Predictions of a model fitted to DFT for known or invented materials (not first-principles results):

With ML-r2SCAN, we obtain for EuNiAsF [P4/nmm] a hydrostatic bulk modulus of 79 GPa.
With ML-r2SCAN, we obtain for ordered Sr1.5Ca1.5Au2 [Amm2] a hydrostatic bulk modulus of 38 GPa.
With ML-r2SCAN, we obtain for tantalum oxyphosphate (TaO(PO4)) [Pna21] a hydrostatic bulk modulus of 123 GPa.
Calculations on Ga3BiSe [P21/m] with ML-r2SCAN+rVV10 yield a hydrostatic bulk modulus of 31 GPa.
With ML-r2SCAN, we obtain for Ca2Ru2BiSi [P63/mmc] a hydrostatic bulk modulus of 74 GPa.
With ML-r2SCAN, we obtain for MgAl35Cu2Si7Au7 [P-62m] a hydrostatic bulk modulus of 100 GPa.
Calculations on ThCo4Rh [Pmma] with ML-r2SCAN yield a hydrostatic bulk modulus of 158 GPa.
Calculations on MnCo4As3O12 [Cmcm] with ML-r2SCAN+U yield a hydrostatic bulk modulus of 140 GPa.
Calculations on Pt5Nb4Rh [P4/mmm] with ML-r2SCAN yield a hydrostatic bulk modulus of 256 GPa.
With ML-r2SCAN, we obtain for CuAlRu4Se8 [F-43m] a hydrostatic bulk modulus of 109 GPa.
With ML-r2SCAN, we obtain for Sc9In2Al [P4/mmm] a hydrostatic bulk modulus of 65 GPa.
With ML-r2SCAN, we obtain for CsHWO4 [P1] a hydrostatic bulk modulus of 21 GPa.